Machine-learning estimates, not calculations

1. InI(010)/CaCl2(100) junction: ML-r²SCAN+rVV10 work of separation per unit area 0.2 J m⁻²
2. Mo2C(010)/HoMg(100) junction: ML-r²SCAN+rVV10 work of separation per unit area 3.8 J m⁻²
3. TaC(100)/NiSb2(101) junction: ML-r²SCAN+rVV10 work of separation per unit area 1.2 J m⁻²
4. Hf(0001) on PbF2(111) (fluorite type): ML-r²SCAN+rVV10 (remark: this method failed a lab check: a work of adhesion's change between two substrates) interface separation energy 2.5 J m⁻²
5. As2Te3(201)/CuAlS2(101) junction: ML-r²SCAN+rVV10 work of separation per unit area 0.3 J m⁻²
6. Nb21S8(100)/ScAl3C3(0001) junction: ML-r²SCAN+rVV10 (remark: this method failed a lab check: work of separation) work of separation per unit area 2.8 J m⁻²
7. ScPt3(111)/ScB2(0001) junction: ML-r²SCAN+rVV10 work of separation per unit area 5 J m⁻²
8. AlSb(100)/cubic GeTe(100) junction: ML-r²SCAN+rVV10 work of separation per unit area 0.9 J m⁻²
9. Ca4Al6O13(100)/Sr3Ti2O7(001) junction: ML-r²SCAN+rVV10 work of separation per unit area 1.3 J m⁻²
10. P63mc PbI2(0001) on Pnma PrScO3(001): ML-r²SCAN+rVV10 work of separation per unit area 0.4 J m⁻²
11. NbSi2(0001)/tetragonal YSi2(001) junction: ML-r²SCAN+rVV10 work of separation per unit area 2.5 J m⁻²
12. F-43m GaN(110) on Fm-3m LiBr(110): ML-r²SCAN+rVV10 work of separation per unit area 0.7 J m⁻²